SrxCa1−xTiO3 (x = 0.5)/strontium stannate heterojunction grown on LaScO3(001) by an ML model of a dielectric-dependent hybrid + SOC (remark: this method failed a lab check) => CBO (SrSnO3 relative to Sr0.5Ca0.5TiO3) -0.1 eV
monoclinic Sr2GaSc3O8 (space group P21) by ML-r2SCAN+U (remark: without LO-TO splitting) => highest optical phonon frequency at Γ 728 1/cm
triclinic Gd2Ni2O7 (space group P-1) by ML-r2SCAN+U => me* 2.3 mₑ
ErAs on BP(001) by ML-r2SCAN => energy per unit interface area 1.4 J/m²
amorphous La35Ba33Ti32 oxide by ML-r2SCAN (remark: a learned potential made the glass) => static dielectric constant 18
orthorhombic Li2MgBr4 (space group Cmmm), Na_Mg center by ML-r2SCAN with HSE06 band edges (remark: further charges may be stable) => E(0/-1) - E_VBM 1.3 eV
orthorhombic KGaSe2(010) slab (space group Pmc21) by ML-r2SCAN+rVV10 => IP 3.6 eV
MgScAlGaI4Cl4 (space group P-1) by ML-HSE06 => estimated band gap 2.7 eV
tetragonal CuB2P5 (space group I-42m) by ML-r2SCAN => electronic dielectric constant 13
trigonal TlSi2BiTe2S2 (space group P3m1) by ML-r2SCAN => ΔEf -0.2 eV per atom
orthorhombic KAgCeS3 (space group Cmcm) by ML-r2SCAN+rVV10 => estimated band gap 1.0 eV
Y2FeCo3 (space group P63/mmc), (11-20) surface by ML-r2SCAN => E_vac − EF 3.3 eV
orthorhombic KNaS (space group Pnma) by ML-r2SCAN+rVV10 => me* 0.3 mₑ
Sb-Al-B-S glass (34 at.% Al, 16 at.% B and 4 at.% S, balance Sb) by ML-r2SCAN+rVV10 (remark: a learned potential made the glass) => mass per unit volume 4.8 g cm⁻³
cubic Cu6TaNbSe8 (space group F-43m), Mg_Cu center, optimal growth conditions for forming the defect by ML-r2SCAN with HSE06 band edges (remark: further charges may be stable) => defect formation energy with EF halfway between the VBM and CBM 1.5 eV
Pb(001) on CaF2(110) (fluorite structure) by ML-r2SCAN+rVV10 with HSE06 band edges => electron injection barrier 4.5 eV
copper (001)/potassium magnesium fluoride (110) (cubic perovskite type) stack by ML-r2SCAN+rVV10 with HSE06 band edges => electron injection barrier 3.3 eV
lead titanate/lanthanum scandate heterojunction grown on LaInO3(001) by an ML model of a dielectric-dependent hybrid + SOC (remark: this method failed a lab check) => CBO (LaScO3 relative to PbTiO3) 2.8 eV
amorphous Ge28Si7Se65 by ML-r2SCAN+D3 (remark: a learned potential made the glass) => E_form -0.2 eV per atom
iron (110)/Si-ended trivanadium silicide (111) (A15 type) stack by ML-r2SCAN+rVV10 (remark: this method failed a lab check) => work of separation 4.2 J/m²
Ca3Ga3Al (space group Imm2) by ML-r2SCAN => ωp 3.5 eV
Ta2AlC/aluminum antimonide (001) interface by ML-r2SCAN => energy per unit interface area 1.3 J/m²
CuAu (101)/lanthanum aluminate (11−20) (rhombohedral perovskite type) stack by ML-r2SCAN+rVV10 with HSE06 band edges => electron injection barrier 1.8 eV
CdScIO6 (space group P-31c), Sc vacancy by ML-HSE06 (remark: further charges may be stable) => E(0/-1) - E_VBM 1.9 eV